Machine-learning estimates, not calculations

wurtzite AlN, single Re atom replacing Al as a nearest neighbour of Mn at a site normally held by Al | estimated HSE06 (remark: shallow levels aren't counted) | 0/-1 level relative to the VBM: 3.84 eV